Estimates, from a fitted model

# ML-estimated volume per atom [Å³/atom]; ML-estimated elastic modulus [GPa]
Cs2WO0.4Cl5.6, 29.9 18
Rb2Li12CoSe2O14, 11.54 72
CaO7Pd2Zr (C2), 11.62 190
NaPdF6, 13.00 32
ZrSi5, 17.08 190
LuH6S2NO9, 10.17 40
AsBi2NaF12, 13.97 45
YNdGeO5, 14.07 140
Ba0.6Cd0.4Se, 30.7 52
Ir(MoS4)2, 21.5 46
CsInO2, 19.82 69
Mg2Cu2Ni(SO)2, 13.08 110
HgMoClO3, 17.11 48
K3Tb10C4Cl21 (No. 15), 24.7 44
V6Co4Cu3O24, 12.10 100
BaLaMn2O6, 12.01 190
Ga2H4O8PdSr, 10.33 100
CsPO3, 18.75 30
Li2ZnPbS4, 21.7 45
BiF0.57LaO0.43S2, 22.6 77
BaCd2H16Cl6O8, 12.84 28
BaH0.4Na1.6I2O7, 16.35 45
LaH3Pb7C3O16, 14.68 44
DyCrNi6Pd5, 13.77 180